Predictions of a model fitted to DFT for known or invented materials.

Cs3Sr2P7O21 [#2] was studied in ML-DFT-r2SCAN, where its estimated minimum direct band gap with spin-orbit coupling equals 5.95 eV.
Within ML-DFT-r2SCAN, BTaO4 [P21/c] is found to have an estimated minimum direct band gap with spin-orbit coupling of 3.12 eV.
Within ML-DFT-r2SCAN, MgSnSiO5 [#15] is found to have an estimated minimum direct band gap with spin-orbit coupling of 3.94 eV.
Cd13Ag2SnSe3S13 [#1] was studied in ML-r²SCAN+rVV10, where its estimated minimum direct band gap with spin-orbit coupling equals 0.89 eV.
Within ML-DFT-HSE06, Rb2TiF6 [#164] is found to have an estimated minimum direct band gap with spin-orbit coupling of 7.16 eV.
Ca3GaAs3 [#62] was studied in ML-DFT-r2SCAN, where its estimated minimum direct band gap with spin-orbit coupling equals 0.70 eV.
LiGaOS [Cc] was studied in ML-DFT-r2SCAN, where its estimated minimum direct band gap with spin-orbit coupling equals 3.53 eV.
Within ML-GW (G0W0 from r²SCAN), BaAl2O4 [#62] is found to have an estimated minimum direct band gap with spin-orbit coupling of 6.31 eV.
PbCu2F8 [#12] was studied in ML-DFT-r2SCAN, where its estimated minimum direct band gap with spin-orbit coupling equals 1.19 eV.
Sr3Si2ThN6 [Pnma] was studied in ML-DFT-r2SCAN, where its estimated minimum direct band gap with spin-orbit coupling equals 2.62 eV.
Within ML-DFT-HSE06, AlNb3O9 [#2] is found to have an estimated minimum direct band gap with spin-orbit coupling of 4.64 eV.
Within ML-r²SCAN+rVV10, Li2CeTe3 [#12] is found to have an estimated minimum direct band gap with spin-orbit coupling of 0.57 eV.
Within ML-GW (G0W0 from r²SCAN), Cu2Cr8O21 [#12] is found to have an estimated minimum direct band gap with spin-orbit coupling of 0.94 eV.
Re2MnTe3 [#62] was studied in ML-r²SCAN+rVV10, where its estimated minimum direct band gap with spin-orbit coupling equals 0.50 eV.
Within ML-GW (G0W0 from r²SCAN), TiGeO4 [P21/c] is found to have an estimated minimum direct band gap with spin-orbit coupling of 3.49 eV.
PtBr [R-3m] was studied in ML-r²SCAN+rVV10, where its estimated minimum direct band gap with spin-orbit coupling equals 0.72 eV.
Within ML-r²SCAN+rVV10, Bi2Ag3ScTe6 [#12] is found to have an estimated minimum direct band gap with spin-orbit coupling of 0.70 eV.
Within ML-DFT-r2SCAN, Tl2HfW3O12 [C2] is found to have an estimated minimum direct band gap with spin-orbit coupling of 3.49 eV.
CeBr2Cl6 [#15] was studied in ML-DFT-HSE06, where its estimated minimum direct band gap with spin-orbit coupling equals 1.63 eV.
Within ML-DFT-HSE06, PuNp2Cr3In6O24 [#119] is found to have an estimated minimum direct band gap with spin-orbit coupling of 2.03 eV.
KSbS2 [#15] was studied in ML-r²SCAN+rVV10, where its estimated minimum direct band gap with spin-orbit coupling equals 1.71 eV.
ZnCoSe2 [#122] was studied in ML-r²SCAN+rVV10, where its estimated minimum direct band gap with spin-orbit coupling equals 1.32 eV.
Pb2ZnO2I2 [#12] was studied in ML-r²SCAN+rVV10, where its estimated minimum direct band gap with spin-orbit coupling equals 2.32 eV.
C12H32Sn2Cl8N2O6 [#107] was studied in ML-DFT-HSE06, where its estimated minimum direct band gap with spin-orbit coupling equals 4.28 eV.